Estimates for ideal, clean interfaces

perovskite PrScO$_3$(101) deposited on cubic GaP(100) by ML-r²SCAN+rVV10 → work of separation (WoS) 1.66 J/m2
cubic Nb$_3$Sn(100) deposited on cubic La(111) by ML-r²SCAN+rVV10 → work of separation (WoS) 2.7 J/m2